Surrogate-model predictions

At the ML-predicted HSE06 level, the nearest-neighbour pair of a single Zn atom replacing W and one Se atom in place of a host S atom in 2H-WS2 (P63/mmc) shows a binding energy (positive if they attract) (Se_S(0) + Zn_W(-3) → Se_S–Zn_W(-3)) of -0.01 eV.